Surrogate-model predictions for known or invented materials.

rhombohedral NaCr(CO3)2 (space group R-3) by ML-r²SCAN+U -> effective mass of electrons 5 m₀
orthorhombic HfMnSn8O20 (space group Pmmn) by ML-r²SCAN -> effective mass of electrons 1.6 m₀
RbSb(PO4)2 (space group Fmm2) by ML-r²SCAN -> effective mass of electrons 0.8 m₀
triclinic CsK3Nd4Mn4S12 (space group P-1) by ML-r²SCAN, over all directions -> effective mass of electrons 2.6 m₀
monoclinic Tl2TcO2F4 (space group C2/m) by ML-r²SCAN -> effective mass of electrons 12 m₀
monoclinic As2PH6C6NCl4 (space group Pm) by ML-r²SCAN+rVV10 -> effective mass of electrons 2.3 m₀
trigonal Sc2H2Br3I (space group P3m1) by ML-r²SCAN+rVV10 -> effective mass of electrons 2.5 m₀
monoclinic NpSbBr6 (space group C2) by ML-HSE06 with spin-orbit coupling where it matters, over all directions -> effective mass of electrons 13 m₀
monoclinic C3H7NO2S (space group P21/c) by ML-r²SCAN+rVV10 -> effective mass of electrons 3 m₀
tetragonal Ba7SrZr4Bi2O13 (space group P42/m), carriers: electrons by ML-HSE06 with spin-orbit coupling where it matters, over all directions -> effective mass of electrons 0.6 m₀
monoclinic ThS2Br2 (space group C2/m) by ML-r²SCAN+rVV10 -> effective mass of electrons 2.6 m₀
tetragonal ordered Ge0.8Sn0.2Te (space group I4) by ML-r²SCAN+rVV10 -> effective mass of electrons 0.18 m₀
trigonal CuAl3O2N2 (space group P-3m1) by ML-r²SCAN -> effective mass of electrons 0.6 m₀
triclinic CaAl6Si2O14 (space group P-1) by ML-r²SCAN -> effective mass of electrons 0.5 m₀
trigonal NaYMgF6 (space group P3) by ML-r²SCAN -> effective mass of electrons 0.7 m₀
monoclinic Rb2Ge3P3 (space group C2/m) by ML-r²SCAN+rVV10 -> effective mass of electrons 0.8 m₀